Zr₃Si₂ on ZnO (0001)
functional: ML-r²SCAN
interface energy: -3.40 J/m²

Mg₃La on GaN (101̄0)
functional: ML-r²SCAN
interface energy: -0.33 J/m²